Estimated by a model fitted to DFT

When Ni3Sn4(001) on top of TaON(111) is calculated with ML-estimated r2SCAN+rVV10 (remark: this method failed a lab check: work of separation), the ideal work of separation (W_sep) is 1.2 J m-2.

When BaSnO3(100) on top of Ac2O3(0001) is calculated with ML-estimated r2SCAN+rVV10, the ideal work of separation (W_sep) is 2 J m-2.

When Y3Ge4(001) on top of BiGaO3(100) is calculated with ML-estimated r2SCAN+rVV10 (remark: this method failed a lab check: work of separation), the ideal work of separation (W_sep) is 2.3 J m-2.

When WSe2(0001) on top of InF3(01-12) is calculated with ML-estimated r2SCAN+rVV10, the ideal work of separation (W_sep) is 0.3 J m-2.

We ran ML-estimated r2SCAN+rVV10 on CoGa3(100) on top of BaS(100) (remark: this method failed a lab check: work of separation) and found that its ideal work of separation (W_sep) is 0.9 J m-2.

We ran ML-estimated r2SCAN+rVV10 on the Ta(110)/Mo2C(111) interface (remark: this method has passed no lab check, and failed one on pairs that react) and found that its separation work is 4.5 J m-2.

When PtSn2(110) on top of RhSi(110) is calculated with ML-estimated r2SCAN+rVV10, the ideal work of separation (W_sep) is 2.1 J m-2.

When NbPd3(101) on top of MgI2(0001) is calculated with ML-estimated r2SCAN+rVV10 (remark: this method failed a lab check: work of separation), the ideal work of separation (W_sep) is 0.7 J m-2.

We ran ML-estimated r2SCAN+rVV10 on the Os(0001)/ScPO4(100) interface (remark: this method failed a lab check: a work of adhesion's change between two substrates) and found that its separation work is 0.7 J m-2.

When KMgF3(100) on top of CaGa2As2(10-14) is calculated with ML-estimated r2SCAN+rVV10, the ideal work of separation (W_sep) is 0.6 J m-2.

When NiAl(110) on top of LaMg(100) is calculated with ML-estimated r2SCAN+rVV10, the ideal work of separation (W_sep) is 2.3 J m-2.

When HfB2(10-11) on top of Zr2Ni(110) is calculated with ML-estimated r2SCAN+rVV10, the ideal work of separation (W_sep) is 4.1 J m-2.